Machine-learning estimates for materials that may not exist (not first-principles results):

With ML-r2SCAN meta-GGA, we obtain for SrAlPtIn₅ (R3m) an E_form (SOC) of -0.4 eV per atom.
Calculations on La12Mg7Pt16Au21 (I4mm) with ML-r2SCAN meta-GGA yield a T_lum (film thickness 10 nm) of 31 %.
With ML-r2SCAN meta-GGA, we obtain for Ba2MgAl3In4 (P-4m2) an interband part of Im ε(ω) at a photon energy of 1.5 eV of 25.
Calculations on Ca₂MgAl₇Ir₅ (P4̄m2) with ML-r2SCAN meta-GGA yield a −ε1/ε2 at 633 nm of 0.3.